Machine-learning estimates, not calculations

| compound | method | remark | interface separation energy [J/m^2] |
|---|---|---|---|
| LaZn5(10-10) (P6/mmm) grown on La(0001) (P6_3/mmc) | ML-predicted r²SCAN+rVV10 | - | 2.5 |
| Hf(0001) (P6_3/mmc) grown on CsCl(100) (Pm-3m) | ML-predicted r²SCAN+rVV10 | this method failed a lab check: work of separation | 0.86 |
| Pd7Se4(110) (P2_12_12) grown on RbDyO2(10-11) (R-3m) | ML-predicted r²SCAN+rVV10 | this method failed a lab check: work of separation | 0.9 |
| Pm-3m TbZn(110) on P-6m2 TaN(11-20) | ML-predicted r²SCAN+rVV10 | - | 3.42 |
| TiPtSn(110) (F-43m) grown on La3TaO7(001) (Cmcm) | ML-predicted r²SCAN+rVV10 | - | 1.69 |
| Fm-3m Al(111) on P4/nmm TaMoN(001) | ML-predicted r²SCAN+rVV10 | - | 1.5 |
| Cr3C2(101) (Pnma) grown on NiMnSb(100) (F-43m) | ML-predicted r²SCAN+rVV10 | - | 3.61 |
| SrIn2P2(0001) (P6_3/mmc) grown on V2O5(001) (P2_1/m) | ML-predicted r²SCAN+rVV10 | - | 1.25 |
| TiIr3(100) (Pm-3m) grown on B6O(0001) (R-3m) | ML-predicted r²SCAN+rVV10 | this method failed a lab check: work of separation | 4.57 |
| P2/c LuTaO4(010) on C2/c ZrMo2O8(11-1) | ML-predicted r²SCAN+rVV10 | - | 1.65 |
| Fm-3m Pd(110) on I41/amd Sn(100) | ML-predicted r²SCAN+rVV10 | - | 3.48 |
| ZnGeN2(010) (Pna2_1) grown on CdSe(110) (F-43m) | ML-predicted r²SCAN+rVV10 | - | 0.69 |
| Ti8C5(01-12) (R-3m) grown on Rh(100) (Fm-3m) | ML-predicted r²SCAN+rVV10 | - | 4.7 |
| I4/mmm TiAl3(001) on P213 PdGa(100) | ML-predicted r²SCAN+rVV10 | - | 2.85 |
| BaSiO3(001) (P2_12_12_1) grown on MgB9N(0001) (R-3m) | ML-predicted r²SCAN+rVV10 | - | 1.26 |
| Ca(110) (Fm-3m) grown on Si3Ge(112) (P-4m2) [diamond structure (110)] | ML-predicted r²SCAN+rVV10 | this method failed a lab check: work of separation | 2.85 |